Values estimated by a neural network for real and hypothetical materials (not calculations):

- a-Al2O3-Nb2O5-La2O3 (molar ratio 34:34:32): ML-r2SCAN+rVV10 (remark: a learned potential made the glass) Young's modulus 91 GPa
- cubic AuCo3B (Pm-3m, #221), (100) surface: ML-RPBE adsorption energy of H by RPBE -0.35 eV
- pseudobrookite-type Ta3N5(110) with an Os(0001) overlayer: ML-r2SCAN+rVV10 (remark: this method failed a lab check) work of separation 2.20 J/m²
- 1L-WSSe (Se side down) contacted by Al(111): ML-r2SCAN+rVV10 unrelaxed work of separation 0.38 J/m²
- a-La0.9Sr0.1O1.45/GaN stack: ML-r2SCAN with hybrid band edges (remark: a learned potential made the glass; this method failed a lab check) electron barrier 1.64 eV
- amorphous Al47Y27Si26 oxide: ML-r²SCAN (remark: a learned potential made the glass) predicted gap with tail states 4.47 eV
- trigonal InTa3Hf6C8Sb2 (P-3m1, #164): ML-r²SCAN plasma frequency 3.75 eV
- CrHf3Te8 (R-3m): ML-r2SCAN+rVV10 (remark: without LO-TO splitting) top optical phonon 210 cm-1
- orthorhombic Al4La2Se4S5 (Imm2, #44), (010) surface, from the bulk band edges: ML-HSE ionization energy 6.83 eV
- 2L-AgGeN2H3: ML-r2SCAN+rVV10 (remark: this method failed a lab check) work of separation 0.398 J/m²
- Sr3CdHfO6 (R-3c): ML-r²SCAN (remark: without LO-TO splitting) top optical phonon 638 cm-1
- orthorhombic Ga3S4 (Cmcm, #63): ML-HSE electronic permittivity 5.36
- trigonal Zn2CaAs2 (P-3m1, #164), Li_{Ca}: ML-DD-RSH-CAM (remark: further charges may be stable) transition level above valence band (0/-1) 0.01 eV
- amorphous Hf46Mg30Sc24 oxynitride with 54% N: ML-r2SCAN+rVV10 (remark: a learned potential made the glass) density 6.86 g/cm³
- rhombohedral Ru3CrS8 (R-3m, #166): ML-r2SCAN+rVV10 predicted band gap 0.00 eV
- tetragonal SnAl3Ag12 (P4/mmm, #123): ML-PBEsol+SOC phonon-limited resistivity at 300 K 7.3 μΩ cm